These calculated values have been blurred a little, so none is exact.

In approximate DFT-HSE06, the binding energy of the complex for (C<sub>As</sub>-Cu<sub>Ga</sub>) (q = -2) from C<sub>As</sub> (q = -1) + Cu<sub>Ga</sub> (q = -1) (positive = bound) associated with a Cu–C defect pair (Cu<sub>Ga</sub>–C<sub>As</sub>) in ZB GaAs is -0.33 eV.
Checked the approximate DFT-HSE06 binding energy of the complex for Fermi level at the conduction band minimum (positive = bound) for a vacancy–C defect pair (V<sub>N</sub>–C<sub>N</sub>) in wurtzite GaN and got 0.34 eV.
Using approximate DFT-r2SCAN, we find that the binding energy of the complex for (Si<sub>Sc</sub>-H<sub>i</sub>) (q = +2) from Si<sub>Sc</sub> (q = +1) + H<sub>i</sub> (q = +1) (positive = bound) for a H–Si defect pair (H<sub>i</sub>–Si<sub>Sc</sub>) in C-type Sc<sub>2</sub>O<sub>3</sub> is about 0.48 eV.
If approximate DFT-r2SCAN is used for a Na–N defect pair (Na<sub>Mg</sub>–N<sub>O</sub>) in cubic MgO (Fm-3m, No. 225), the resulting binding energy of the complex for (N<sub>O</sub>-Na<sub>Mg</sub>) (q = 0) from N<sub>O</sub> (q = +1) + Na<sub>Mg</sub> (q = -1) (positive = bound) is 0.55 eV.
If approximate DFT-r2SCAN is used for B on Si's site next to a vacancy of N in Si2N2O (Cmc21) (remark: B_Si–v_N(+2) can rearrange into a lower defect; B_Si–v_N can rearrange into a lower defect; v_N can rearrange into a lower defect), the resulting binding energy of the complex for (B<sub>Si</sub>-V<sub>N</sub>) (q = +2) from B<sub>Si</sub> (q = +1) + V<sub>N</sub> (q = +1) (positive = bound) is about 3.03 eV.
For the binding energy of the complex for (Ge<sub>Si</sub>-V<sub>Si</sub>) (q = -2) from Ge<sub>Si</sub> (q = 0) + V<sub>Si</sub> (q = -2) (positive = bound) of a vacancy–Ge defect pair (V<sub>Si</sub>–Ge<sub>Si</sub>) in 4H-SiC (remark: Ge_Si–v_Si can rearrange into a lower defect; v_Si can rearrange into a lower defect), approximate DFT-r2SCAN yields 0.00 eV.
According to approximate DFT-HSE06, the binding energy of the complex for (Ga<sub>Sb</sub>-V<sub>Sb</sub>) (q = 0) from Ga<sub>Sb</sub> (q = -1) + V<sub>Sb</sub> (q = +1) (positive = bound) for Ga on Sb's site next to a vacancy of Sb in zinc-blende GaSb (F-43m) (remark: Ga_Sb–v_Sb(0) may not be converged; Ga_Sb–v_Sb can rearrange into a lower defect; Ga_Sb(-1) may not be converged; v_Sb can rearrange into a lower defect) equals about 0.61 eV.
Density functional theory with approximate DFT-r2SCAN puts the binding energy of the complex for (C<sub>O</sub>-La<sub>Al</sub>) (q = +4) from C<sub>O</sub> (q = +4) + La<sub>Al</sub> (q = 0) (positive = bound) for C on O's site next to La on Al's site in alpha-Al2O3 (R-3c) (remark: C_O–La_Al(+4) may not be converged; the host may rearrange around C_O–La_Al(+4); C_O(+4) may not be converged) at about 2.11 eV.
Density functional theory with approximate PBE0 puts the binding energy of the complex for (Al<sub>B</sub>-V<sub>B</sub>) (q = -2) from Al<sub>B</sub> (q = 0) + V<sub>B</sub> (q = -2) (positive = bound) for a vacancy–Al defect pair (V<sub>B</sub>–Al<sub>B</sub>) in hexagonal BN (remark: Al_B–v_B(-2) has rearranged away from the named sites; v_B can rearrange into a lower defect) at about 1.79 eV.
The approximate DFT-HSE06 functional places the binding energy of the complex for (Ga<sub>Si</sub>-O<sub>i</sub>) (q = -3) from Ga<sub>Si</sub> (q = -1) + O<sub>i</sub> (q = -2) (positive = bound) for Ga on Si's site next to interstitial O in 4H-SiC (P63mc) at -0.9 eV.
Using approximate DFT-r2SCAN, we find that the binding energy of the complex for (C<sub>O</sub>-Zr<sub>Si</sub>) (q = 0) from C<sub>O</sub> (q = 0) + Zr<sub>Si</sub> (q = 0) (positive = bound) for a Zr–C defect pair (Zr<sub>Si</sub>–C<sub>O</sub>) in alpha-quartz SiO<sub>2</sub> (P3<sub>2</sub>21, No. 154) is about -0.38 eV.
We report the approximate DFT-HSE06 binding energy of the complex for Fermi level at the conduction band minimum (positive = bound) for a P–As defect pair (P<sub>C</sub>–As<sub>C</sub>) in cubic diamond (C) (remark: As_C–P_C(-2) has rearranged away from the named sites; the host may rearrange around As_C–P_C(-2)) as 3.15 eV.
